a-Al2O3 with a crystalline Ta3TiN4 metal gate, with 7 interfacial O atoms per nm² by ML-r²SCAN (remark: a learned potential made the glass) -> work of adhesion Wad for rigid separation 3.9 J/m2
a-HfO2 with a largely disordered IrLu metal gate by ML-r²SCAN (remark: a learned potential made the glass) -> work of adhesion Wad for rigid separation 4.4 J/m2
a-ZrO2 with a CoCr metal gate, with 4.5 interfacial O atoms per nm² by ML-r²SCAN (remark: a learned potential made the glass) -> work of adhesion Wad for rigid separation 2.8 J/m2
a-HfO2 with a Re3Mn metal gate by ML-r²SCAN (remark: a learned potential made the glass) -> work of adhesion Wad for rigid separation 2.8 J/m2
a-SiO2 with a crystalline Hf3TiC4 metal gate by ML-r²SCAN (remark: a learned potential made the glass) -> work of adhesion Wad for rigid separation 1.0 J/m2
a-ZrO2 with a Mo3Ta metal gate by ML-r²SCAN (remark: a learned potential made the glass) -> work of adhesion Wad for rigid separation 3.1 J/m2
crystalline Zr3PtN4 on amorphous Al2O3 by ML-r²SCAN (remark: a learned potential made the glass) -> work of adhesion Wad for rigid separation 1.8 J/m2
a-SiO2 with a Mo3Ta metal gate by ML-r²SCAN (remark: a learned potential made the glass) -> work of adhesion Wad for rigid separation 2.0 J/m2